Machine-learning estimates, not calculations

Q: What does surrogate r²SCAN give for diffusion of interstitial Ag in θ-Al2O3 (+2 charge state)?
A: The migration barrier is 0.53 eV.

Task: estimate the ML-estimated HSE result for the Si_i-Fe_i associate in c-Si.
Answer: binding energy Eb (energy released on pairing) for n-type limit, EF = Ec 1.55 eV